Estimates only: a machine-learned model predicted what each named method would give, and no value below is a calculation or measurement. Some random noise has been added.

The work of separation for Mo(110) deposited over 0.44 ML of Zr on anti-anatase-type Mo2N(001) (remark: not checked against measurements), according to ML-estimated r2SCAN, is 2.61 J/m2.
For As substituting for Si as a nearest neighbour of the Ni_i defect in hafnon, HfSiO4, ML-estimated HSE06 gives the neutral-pair binding energy (positive when the pair is more stable than its separate neutral parts) as 1.5 eV.
For an extra Zr atom between lattice sites at the interface that Si(111) forms with Mg2La (remark: an idealized interface), we find the ML-estimated r2SCAN interfacial segregation energy to be -0.6 eV.
ML-estimated HSE06 | the nearest-neighbour pair of a single In vacancy and Se substituting for As in InGaAs2 (P-4m2) | binding energy (separated minus paired, all defects neutral) | about 1.13 eV
Evaluating the pair dissociation energy (energy needed to split the neutral pair into isolated neutral defects) for Se on the S sublattice in the first coordination shell of the F_i defect in zinc-blende ZnS with ML-estimated HSE06 gives about 0.89 eV.
Turning to a single Be atom replacing Si at the buried interface of YAs (rock salt)-covered SiGe(001) (remark: an idealized interface), the ML-estimated r2SCAN interface segregation energy amounts to -1.9 eV.
The value we adopt for the ML-estimated HSE06 defect-pair binding energy (all species neutral, positive for attraction) of an interstitial C atom and the Ru_i defect on neighbouring sites in SiGe, ordered as zinc blende (the real alloy is random) is 1.4 eV.
Turning to the nearest-neighbour configuration of Bi on the Cd sublattice and H at a site normally held by Te in CdTe (F-43m) (remark: all defects neutral), the ML-estimated HSE06 pair binding energy amounts to 1.3 eV.
The ML-estimated HSE06 prediction for the pairing energy (isolated neutral defects minus neutral pair, positive if bound) of a single Ni atom replacing Ge and a substitutional Cr atom on neighbouring sites in Ge (Fd-3m) is about 0.6 eV.
In the case of LiYF4(112) (scheelite structure) coated with Au(001), with 9.9e14 atoms/cm² of Mn at the boundary (remark: this method failed a lab check: a work of adhesion's change between two substrates), the work of adhesion (energy per area to part the interface into relaxed surfaces, leaving the impurity where the energy is lower) from ML-estimated r2SCAN+rVV10 is about 0.8 J/m².
This section concerns a single C interstitial at the CuS2 (relaxed from COD 9000742)/Si(001) interface (remark: an idealized interface), whose interface segregation energy (lowest-energy interface site minus semiconductor bulk site) in ML-estimated r2SCAN is -1.3 eV.
[ML-estimated r2SCAN] The work of separation for Cu3Au(111) in contact with IrO2(110) (rutile structure) across an interface containing Mn at a dose of 5.0e14 cm^-2 (remark: not checked against measurements) is about 1.7 J/m².
Question: For Ti(0001)/ZnF2(100) (rutile structure) with H at an areal density of 13.7 nm^-2 between film and substrate (remark: not checked against measurements), what is the relaxed work of adhesion in ML-estimated r2SCAN? Answer: 1.1 J/m².
